Crystal	Symmetry	Functional	R at the reflectance dip [%]
Sc6Ni5	Immm	ML-r²SCAN	36.5
HgZn	R-3m	ML-r²SCAN	65.1